Estimates, from a fitted model

For each compound: ML-estimated atomic volume [Å³]; ML-estimated shear modulus μ [GPa]
Ag4GeTe3: 26.0 12
Ni5SnS2O10: 11.22 54
Sc4As3: 20.0 50
CuK2O12V4: 14.54 23
Br4F4InN: 24.1 5.3
Zn2Co3H29N7I7O7 (P-1): 13.33 9
NaGa0.1B0.9HC2F3: 12.49 7.9
LaY3In7: 25.8 30
AgLi3WO5: 10.73 39
HfAgInS3: 21.5 23
Sn0.49Ge0.51Sb4Te7: 31.5 18
Eu2MnGe2W6O: 17.24 77
Sr4ScSbO8: 14.35 67
CsNaH2Ti2O4: 13.25 37
Ba3As2S7: 27.3 16
Cs3Mn3Cr4O16 (P-1): 17.11 17